Estimated by a model fitted to DFT

ML-r²SCAN+rVV10 run on Hf (101̄1)/Sm (0001) finished: work of separation = 2.7 J m⁻²
ML-r²SCAN+rVV10 run on Cu₂ZnSnSe₄ (100)/LaAsTe (001) finished: work of separation = 1 J m⁻²
ML-r²SCAN+rVV10 run on ZrAl₃ (001)/YSe (100) finished: work of separation = 1.93 J m⁻²
ML-r²SCAN+rVV10 run on Cmcm ZrGe2(010) on I41/amd Sn(100) finished: work of separation = 1.77 J m⁻²
ML-r²SCAN+rVV10 run on ZnGeAs₂ (100)/NaCl (100) finished: work of separation = 0.2 J m⁻²
ML-r²SCAN+rVV10 run on R-3m Bi2Te3(0001) on P63/mmc LaSeF(0001) finished: work of separation = 0.31 J m⁻²
ML-r²SCAN+rVV10 run on Ta (111)/Ni₃Sn₄ (001) finished: work of separation = 3.33 J m⁻²
ML-r²SCAN+rVV10 run on Ti₉Se₂ (100)/Fe (110) finished: work of separation = 4.57 J m⁻²
ML-r²SCAN+rVV10 run on Pa (110)/Pd₃Sn (111) finished: work of separation = 3.77 J m⁻²
ML-r²SCAN+rVV10 run on R-3m SrNiF6(11-20) on Pm-3m CsBr(100) finished: work of separation = 0.38 J m⁻²
ML-r²SCAN+rVV10 run on Ni₃Si (110)/IrF₃ (101̄4) (remark: this method failed a lab check: work of separation) finished: work of separation = 3.12 J m⁻²
ML-r²SCAN+rVV10 run on Cr (100)/MgBr₂ (0001) (remark: this method failed a lab check: work of separation) finished: work of separation = 0.2 J m⁻²
ML-r²SCAN+rVV10 run on Ru (0001)/ScSi (111) finished: work of separation = 3.81 J m⁻²
ML-r²SCAN+rVV10 run on TaGe₂ (101̄1)/Ru₂Si (100) finished: work of separation = 4.55 J m⁻²
ML-r²SCAN+rVV10 run on LiPd (101̄1)/Ni₃C (011̄2) finished: work of separation = 2.9 J m⁻²
ML-r²SCAN+rVV10 run on Fddd TiGe2(010) on P21/m TiS3(001) (remark: this method failed a lab check: work of separation) finished: work of separation = 0.73 J m⁻²
ML-r²SCAN+rVV10 run on Li₃P (0001)/CuInO₂ (112̄0) finished: work of separation = 1.42 J m⁻²
ML-r²SCAN+rVV10 run on Ni (001) deposited on ZnTiO₃ (0001) (remark: this method failed a lab check: a work of adhesion's change between two substrates) finished: work of separation = 1.36 J m⁻²
ML-r²SCAN+rVV10 run on FeCo (110)/Mg₃Sb₂ (101̄1) (remark: this method failed a lab check: work of separation) finished: work of separation = 1.86 J m⁻²
ML-r²SCAN+rVV10 run on Fm-3m Ag(111) on Pm-3m HfRu(110) finished: work of separation = 2.88 J m⁻²
ML-r²SCAN+rVV10 run on HfB₁₂ (111)/rhombohedral Ga₂O₃ (0001) (remark: this method failed a lab check: work of separation) finished: work of separation = 2.08 J m⁻²
ML-r²SCAN+rVV10 run on CaAg (010)/SrZrN₂ (101̄4) (remark: this method failed a lab check: work of separation) finished: work of separation = 0.71 J m⁻²
ML-r²SCAN+rVV10 run on Re(0001) on N-ended Ti3AlN(111) (antiperovskite structure) (remark: this method has passed no lab check, and failed one on pairs that react) finished: work of separation = 4.38 J m⁻²
ML-r²SCAN+rVV10 run on Imm2 Cu2GeTe3(101) on P-62m CaAgP(0001) (remark: this method failed a lab check: work of separation) finished: work of separation = 0.89 J m⁻²
ML-r²SCAN+rVV10 run on Zr₅Al₃C (101̄0)/AlInP₂ (112) [zincblende (110)] (remark: this method failed a lab check: work of separation) finished: work of separation = 2.14 J m⁻²
ML-r²SCAN+rVV10 run on Mo₂N (100)/TaB (111) finished: work of separation = 4.38 J m⁻²
ML-r²SCAN+rVV10 run on ZnPdF₆ (0001)/NaNO₃ (0001) finished: work of separation = 0.53 J m⁻²
ML-r²SCAN+rVV10 run on Pm-3m HfIr3(111) on P-3m1 PdTe2(0001) finished: work of separation = 2.3 J m⁻²
ML-r²SCAN+rVV10 run on Tb (0001)/BeSe (111)A (remark: this method failed a lab check: work of separation) finished: work of separation = 2.06 J m⁻²
ML-r²SCAN+rVV10 run on CuAu₃ (110)/Dy (0001) finished: work of separation = 3.64 J m⁻²
ML-r²SCAN+rVV10 run on VB₂ (101̄2)/CaMg₂As₂ (101̄1) (remark: this method failed a lab check: work of separation) finished: work of separation = 1.65 J m⁻²
ML-r²SCAN+rVV10 run on Ir (111)/Ir₃Si (101) finished: work of separation = 5.12 J m⁻²